# ML estimates

We ran ML-r2SCAN+rVV10 with HSE06 band edges on the carbon (001) (diamond structure)/nickel (001) interface and found that its electron barrier is 4.4 eV.
When the indium oxide (11−20) (corundum structure)/CuPd (110) interface is calculated with ML-r2SCAN+rVV10 with HSE06 band edges, the electron barrier is -0.2 eV.